# Machine-learning estimates for materials that may not exist (not first-principles results)

(001) silicon(IV) sulfide surface [P2_1/c], from the bulk band edges by ML-HSE -> IP 7.28 eV
(101) Cr2CuNiO8 surface [C2/m], from the bulk band edges by ML-r²SCAN+U -> IP 7.45 eV
MgC2 [P42/mnm], (100) surface, from the bulk band edges by ML-r²SCAN -> IP 6.54 eV
(010) Al2O13V4 surface [P-1], from the bulk band edges by ML-r²SCAN -> IP 8.22 eV
(10-1) CuO8TiV2 surface [P2_1/m], from the bulk band edges by ML-r²SCAN -> IP 7.63 eV
(001) Mo2O9RaTe surface [P2_1], from the bulk band edges by ML-r²SCAN -> IP 7.44 eV
CaMgF5 [C2/c], (11-1) surface, from the bulk band edges by ML-HSE -> IP 10.09 eV
(010) nickel(II) tungstate surface [Cmmm], from the bulk band edges by ML-r²SCAN+U -> IP 6.93 eV
(111) Mg7O8V surface [Fm-3m], from the bulk band edges by ML-HSE -> IP 4.02 eV
(211) O6Pb2Zr surface [P4_2/mnm], from the bulk band edges by ML-HSE -> IP 7.95 eV
(010) CuO6Se2Sr surface [C2/c], from the bulk band edges by ML-r²SCAN -> IP 6.15 eV
(100) Y2Zn(SO4)2·6H2O surface [P2_1/c], from the bulk band edges by ML-r²SCAN -> IP 7.08 eV
(001) LaTe6Y3 surface [P2_1/m], from the bulk band edges by ML-r²SCAN -> IP 4.70 eV
Sr2CrO5 [C2/m], (110) surface, from the bulk band edges by ML-r²SCAN -> IP 5.06 eV
(001) CaCrFeLaO6 surface [P-1], from the bulk band edges by ML-r²SCAN+U -> IP 4.50 eV
(110) Cs2Ge2S5 surface [C2/c], from the bulk band edges by ML-r²SCAN+rVV10 -> IP 5.28 eV
(100) Ba2BeLi3O9Y3 surface [P2_1/m], from the bulk band edges by ML-r²SCAN -> IP 4.19 eV
(11-20) Ca2OSb2Zn2 surface [P6_3/mmc], from the bulk band edges by ML-r²SCAN -> IP 3.86 eV
ScH2I [R-3m], (0001) surface, from the bulk band edges by ML-r²SCAN+rVV10 -> IP 4.61 eV
(130) AgBaLaSSe2 surface [Cmcm], from the bulk band edges by ML-HSE -> IP 4.84 eV
AgInTe2 [I-42d], (213) surface, from the bulk band edges by ML-HSE -> IP 5.37 eV
Na2UF6 [Cmcm], (010) surface, from the bulk band edges by ML-r²SCAN+U -> IP 5.26 eV
(11-20) trimagnesium dinitride surface [R3m], from the bulk band edges by ML-HSE -> IP 4.85 eV
(110) Cd3MoN4 surface [Pmn2_1], from the bulk band edges by ML-r²SCAN -> IP 4.97 eV
(11-20) HgIn4Sb4Te surface [R3m], from the bulk band edges by ML-HSE -> IP 4.86 eV
Al3CuSiHgTe6Se3 [P-1], (011) surface, from the bulk band edges by ML-HSE -> IP 5.81 eV
CO2 [Fm-3m], (111) surface, from the bulk band edges by ML-HSE -> IP 10.17 eV
(111) O8SnTe3 surface [Ia-3], from the bulk band edges by ML-r²SCAN -> IP 7.03 eV
(10-1) C2Ca9Ge3N13Rb4 surface [P1], from the bulk band edges by ML-HSE -> IP 2.46 eV
BeGe2P2 [P1], (101) surface, from the bulk band edges by ML-r²SCAN+rVV10 -> IP 4.93 eV
(001) BaFS2Sb surface [P-1], from the bulk band edges by ML-HSE -> IP 6.07 eV
(11-1) wolframite indium orthoniobate surface, from the bulk band edges by ML-HSE -> IP 8.36 eV